According to ML-HSE06, a carbon-for-selenium substitution (CSe) in AgCd₂InSe₄ in I4̄2m, tetragonal (remark: further charges may be stable) has a (0/-) level relative to the valence band maximum of 0.68 eV.
According to ML-r²SCAN+rVV10, MgHfSe₃ in Fddd, orthorhombic has an electron effective mass m* of 0.49 m_e.
According to ML-HSE06 with spin–orbit coupling, the Ga₀.₆₈₇₅Al₀.₃₁₂₅As/Al₀.₆₈₇₅In₀.₃₁₂₅As heterojunction, coherently strained to (110)-oriented GaAs (remark: this method failed a lab check) has a valence band discontinuity ΔEv (positive if higher in Al₀.₃₁₂₅Ga₀.₆₈₇₅As) of 0.03 eV.
At the ML-r2SCAN level, SrAuSi in Pmmm, orthorhombic shows an estimated bandgap of 0.00 eV.
According to ML-r2SCAN, the (102) face of Sn₇MgIn₈Te₁₆ in I4̄, tetragonal has a surface formation energy of 0.18 J/m2.
According to ML-r2SCAN, Ca2Mg3Pd2 in C2/m has an intrinsic resistivity at 300 K of 10.7 uOhm cm.
At the ML-HSE06 with spin–orbit coupling level, the In₀.₉₃₇₅Ga₀.₀₆₂₅As₀.₉₃₇₅Sb₀.₀₆₂₅/aluminum antimonide heterojunction, coherently strained to (001)-oriented In₀.₃₇₅Al₀.₆₂₅Sb (remark: this method failed a lab check) shows a conduction band discontinuity ΔEc (positive if higher in AlSb) of 1.44 eV.
At the ML-r2SCAN level, C₁₇H₁₆O₅ in P1̄, triclinic shows a static dielectric constant κ of 4.04.
According to ML-r²SCAN+rVV10, a-Zr₀.₇₂Na₀.₂₈OxNy (N/(N+O) = 0.25) (remark: a learned potential made the glass) has a density of 4.88 g/cc.
At the ML-r²SCAN+U and HSE06 level, AlVO₃ in R3̄, rhombohedral shows a static dielectric constant κ of 13.5.
At the ML-r2SCAN level, SrZr2O5 in Cmmm shows an electron effective mass m* of 0.79 m_e.
According to ML-r²SCAN+rVV10, the (0001) surface of Sr5Bi3 in P63/mcm has a surface formation energy of 0.57 J/m2.
According to ML-HSE06, TaSbO₅ in Cc, monoclinic has an electronic dielectric constant of 4.11.
At the ML-r2SCAN level, a pair of Ge_Zn and Zn_Ge antisite defects in Sr₂ZnGe₂OSe₆ in P4̄2₁m, tetragonal (charge: 0) shows a site-exchange energy for two neighboring atoms of 1.49 eV.
At the ML-DD-RSH-CAM level, a cerium-for-strontium substitution (CeSr) in Sr₃InRhO₆ in R3̄c, rhombohedral (remark: further charges may be stable) shows a (+/0) level relative to the valence band maximum of 3.73 eV.
At the ML-r²SCAN+U level, Cu₂Mn₃Cr(PO₄)₆ in P1, triclinic shows a hole effective mass mp* of 7.0 m_e.